Estimated by a model fitted to DFT

Task: estimate the ML-predicted r2SCAN+rVV10 result for rhombohedral NiS (02-21) with a cubic Co2MnSi (111) overlayer.
Answer: work of separation W_sep 3.3 J/m2